Formula  Symmetry  Case  Functional  Remark  Result
Ni3Ru2Ti3  Cmcm  (010) surface  ML-r2SCAN meta-GGA  -  workfunction 4.46 eV
amorphous As oxynitride with 36% N  -  -  an ML model of a learned potential  -  density ρ 3.96 g/cc
tetragonal BeBr₄Na₂  I4/mmm, no. 139  neutral v_Na center, Na-rich chemical potentials  ML-r2SCAN meta-GGA  -  formation energy E_f 4.32 eV
In0.3125Ga0.6875P/In0.25Ga0.75P on AlAs0.375P0.625(001)  -  -  ML-HSE06+SOC  this method failed a lab check  conduction band discontinuity ΔEc (positive if higher in the second layer) 0.01 eV
AlAs0.3125P0.5625Sb0.125/GaP on AlP(001)  -  -  ML-HSE06+SOC  this method failed a lab check  valence band discontinuity ΔEv (positive if higher in the first layer) 0.16 eV
amorphous GeSbSe (atomic ratio Ge:Sb:Se = 45:13:42)  -  -  an ML model of a learned potential  -  density ρ 4.88 g/cc
4H-SiC(000-1)–SrVO₃ interface  -  -  ML-r2SCAN with HSE06 band edges  this method failed a lab check  n-type Schottky barrier 2.53 eV
cubic Ta  Im-3m, no. 229  dilute Al solute  ML-r2SCAN meta-GGA  -  solution energy relative to the elemental solute -0.41 eV
cubic Sc  Im-3m, no. 229  dilute Y solute  ML-r2SCAN meta-GGA  -  solution energy relative to the elemental solute 0.57 eV
amorphous Si₂₃.₆Sr₉.₁Ti₃.₆O₆₃.₆  -  -  ML-r2SCAN meta-GGA  a learned potential made the glass  ΔEf -3.06 eV per atom
CaAu5 on ZnO(000-1)  -  -  ML-r2SCAN with HSE06 band edges  this method failed a lab check  n-type Schottky barrier 0.13 eV
ZrCl4  P21/c  -  ML-r2SCAN meta-GGA  -  mh 6.5 mₑ